Output of a DFT surrogate for possibly hypothetical materials (not calculations):

Crystal & Theory & Shortest film–substrate distance [angstrom] \\
\hline
film of CuAl(11-2) [C2/m] on AlN(11-20) [P6_3mc] & ML-r2SCAN+rVV10 & 1.89 \\
film of TaN(100) [Fm-3m] on BeSiN2(010) [Pna2_1] & ML-r2SCAN+rVV10 & 1.87 \\
Pbcn BiVO4(010) on Fd-3m La2Zr2O7(110) & ML-r2SCAN+rVV10 & 2.12 \\
R-3 Zn2SiO4(11-20) on P63/mmc WS2(0001) & ML-r2SCAN+rVV10 & 2.74 \\
film of Be(0001) [P6_3/mmc] on CaO(100) [Fm-3m] & ML-r2SCAN+rVV10 & 1.69 \\
Pnma PdGe(111) on I4/mmm MoSi2(001) & ML-r2SCAN+rVV10 & 2.33 \\
P21/c MoO2(10-1) on Pnma TiB(001) & ML-r2SCAN+rVV10 & 1.74 \\
film of Pd(111) [Fm-3m] on SrIn2O4(100) [Pnma] & ML-r2SCAN+rVV10 & 2.10 \\